ML-r2SCAN gives the (10-11) face of trigonal LaRh2 (space group #164) a WF of 2.87 eV. ML-r2SCAN predicts that hexagonal La3NiAl3Sn2 (space group #189) has a plasma energy of 2.70 eV. ML-r2SCAN+U predicts that Li5VO(PO4)2 (space group Pnnm) (at 300 K) has a lattice thermal conductivity κ_pure of isotopically pure material of 3.6 W/m·K. ML-r2SCAN gives the (111) face of monoclinic Ca18Be16Ru3S15N16 (space group #11) a γ_surf of 1.01 J/m^2. ML-r2SCAN predicts that rhombohedral Mg5Ag2Sb4 (space group #166) (temperature: 300) has a direction-averaged phonon thermal conductivity of the isotopically pure crystal at 300 K from the Boltzmann transport equation with r2SCAN of 0.70 W/m·K. ML-r2SCAN+rVV10 gives trigonal CdNF (space group #164) (remark: without LO-TO splitting) a highest phonon wavenumber at q = 0 (without LO–TO splitting) of 1857 cm-1. ML-r2SCAN predicts that the (100) face of tetragonal BaCu6Ge2 (space group #123) has an E_ad of H using r²SCAN of -0.42 eV. ML-r2SCAN predicts that monoclinic Sr3Ir2C (space group #15) has a resistivity ρ at 300 K of 28.7 μΩ cm. ML-r2SCAN+rVV10 predicts that cubic LaRh2 (111) with a monoclinic NbAs2 (001) overlayer (remark: this method failed a lab check) has a work of separation W_sep of 3.24 J/m^2. ML-r2SCAN predicts that trigonal Mg6Mn2FeAu9 (space group #143) has an estimated bandgap energy of 0.00 eV. ML-r2SCAN with HSE06 band edges predicts that Ca_Ga in monoclinic Cu2Ga2Se3S (space group #5) (remark: further charges may be stable) has a donor level (+/0) above E_v of 0.01 eV. ML-r2SCAN gives orthorhombic Ga3AsS3 (space group #25) an electronic dielectric permittivity ε_el (r2SCAN meta-GGA) of 6.54. ML-r2SCAN predicts that a Mo8P5/CdS (0001) Schottky contact has an interface energy per unit area of 0.92 J/m^2. ML-HSE06 with spin–orbit coupling predicts that the In0.9375Al0.0625As–Hg0.5625Cd0.4375Se0.9375Te0.0625 heterointerface on GaSb(001) (remark: this method failed a lab check) has a CBM of Hg0.5625Cd0.4375Se0.9375Te0.0625 relative to In0.9375Al0.0625As of -0.31 eV. ML-HSE06 predicts that the (010) surface of Cu2CdGeS2Se2 (space group C2) (from the bulk band edges) has an E_vac − E_VBM of 6.04 eV. ML-r2SCAN gives orthorhombic TiFeAu (space group #74) a modulus of rigidity (G) of 61 GPa. ML-r2SCAN+rVV10 predicts that orthorhombic Nb3WMo2 (space group #74) has a bulk modulus B_0 of 237 GPa. ML-r2SCAN gives trigonal ZrTa4Nb (space group #164) a formation energy from the elements of 0.06 eV/atom. ML-r2SCAN gives orthorhombic Zr20Bi11Sb (space group #38) an estimated bandgap energy of 0.00 eV. ML-r2SCAN+rVV10 gives the (001) face of tetragonal Cs3Th3PaV4C12 (space group #123) a γ_surf of 0.20 J/m^2. ML-r2SCAN+U gives trigonal BaSrCa2Co2F12 (space group #163) (remark: without LO-TO splitting) a highest phonon wavenumber at q = 0 (without LO–TO splitting) of 477 cm-1. ML-r2SCAN+rVV10 predicts that CuAu(101) on O-ended PtCoO2(01−11) (delafossite structure) (remark: this method failed a lab check) has a work of separation W_sep of 1.92 J/m^2. ML-r2SCAN with HSE06 band edges gives an ErGa2/AlGaN2 (0001) Schottky contact (remark: this method failed a lab check; 4f levels left out) a Schottky barrier height for electrons of 1.50 eV. an ML model of an optimally tuned hybrid with spin-orbit coupling predicts that triclinic FrRbAt2Au (space group #2) has an estimated bandgap energy of 2.75 eV. ML-r2SCAN+rVV10 gives monoclinic Ga2ZrCl6 (space group #14) a hole effective mass m_p* of 1.79 m_0. ML-r2SCAN gives a neutral Ga vacancy in Sr2GaSbS5 (space group Cmc21) (Ga-rich) an energy of formation of 3.63 eV. ML-HSE06 with spin–orbit coupling predicts that the Mg0.1875Zn0.8125O–GaN heterointerface on GaN(0001) (remark: this method failed a lab check) has a CBM of GaN relative to Mg0.1875Zn0.8125O of 0.10 eV. ML-r2SCAN predicts that SrSc3Os2 (space group C2/m) has a formation energy from the elements of -0.22 eV/atom. ML-HSE06 predicts that tetragonal HfRh4In3 (space group #123) has an estimated bandgap energy of 0.00 eV. ML-r2SCAN gives a Co2Si/InGaAs2 (110) Schottky contact an interface energy per unit area of 1.53 J/m^2. ML-r2SCAN predicts that amorphous SiO2/HfO2 with a mixed-oxide dipole layer (75% Ba, 25% Tb) (remark: a learned potential made the glass; this method failed a lab check; the HfO2 is largely crystalline) has a shift in threshold voltage of -1.164 V. ML-r2SCAN predicts that the (101) face of tetragonal Cu2CdLaS4 (space group #82) has a γ_surf of 0.48 J/m^2.